# Estimates from a network trained on simulations for possibly hypothetical materials (not simulated directly)

orthorhombic Ca1 Cu1 Gd1 Te3 (Cmcm, no. 63) by ML-r2SCAN+rVV10 and PBEsol → electronic permittivity 10.8
triclinic O7 Sc3 V1 (P-1, no. 2) by ML-hybrid DFT (HSE06) → electronic permittivity 4.80
monolayer GaS on Cu(110) by ML-r2SCAN+rVV10 → unrelaxed work of separation 0.75 J/m²
amorphous As84Pb16 oxide by ML-r2SCAN+rVV10 (remark: a learned potential made the glass) → formation energy -1.42 eV/atom
orthorhombic Ag3 Nb1 S2 Se2 (Cmm2, no. 35), point defect F_S, at the chemical potential limit most favorable to the defect by ML-r2SCAN+rVV10 with HSE06 band edges (remark: further charges may be stable) → formation energy with Fermi level in mid gap 2.28 eV
trigonal Co1 Cu1 O5 Sc2 (P3m1, no. 156) by ML-DFT (r2SCAN) (remark: without LO-TO splitting) → highest zone-center phonon frequency 681 cm-1
Pb3WO6 (C2/c) by ML-r2SCAN+rVV10 → mean electron effective mass 1.12 m_e
orthorhombic Al4 B1 Mo7 O33 Pr3 (C222, no. 21), point defect Vac_O^×, O-rich limit by ML-DFT (r2SCAN) → formation energy 4.50 eV